Machine-learning estimates, not calculations

ML-estimated r2SCAN run on corundum Al₂O₃, diffusion of interstitial P, +3 charge state finished: migration barrier = 2.78 eV